Crystal	Space group	Theory	Estimated lowest direct bandgap including spin-orbit interaction [eV]
PbZrO<sub>4</sub>	I4<sub>1</sub>md, #109	ML-DFT (r2SCAN)	1.40
La2SbH3	C2/m	ML-hybrid DFT (HSE06)	1.13